ML-DFT-r2SCAN predicts that Sc8O7 [Fm-3m] has a Drude plasma energy ħΩ_p of 3.03 eV.

ML-r²SCAN and r²SCAN+rVV10 predicts that CaB2F8 [P-3m1] has a static dielectric constant of 4.05.

ML-optB86b-vdW gives HgSrSb2 [P3m1] an estimated band gap of 0.00 eV.

ML-DFT-PBEsol predicts that Y8Mg(1 3 0) [Cmcm] has an E_vac − EF of 3.17 eV.

ML-r²SCAN+rVV10 with HSE06 band edges predicts that the interface between Os(0001) and LaPO4(010) has a ΦBn of 3.80 eV.

ML-DFT-r2SCAN gives La4Ce3Ge4 [Immm] a Drude plasma energy ħΩ_p of 1.54 eV.

ML-r²SCAN with HSE06 band edges predicts that the NiAs/c-BN(001) contact (remark: this method failed a lab check) has a ΦBn of 3.26 eV.

ML-HSE06+SOC gives In0.75Ga0.25As0.6875P0.3125/MgTe on CdSe0.4375Te0.5625(001) (remark: this method failed a lab check) a conduction-band offset (second layer minus the first layer) of 1.72 eV.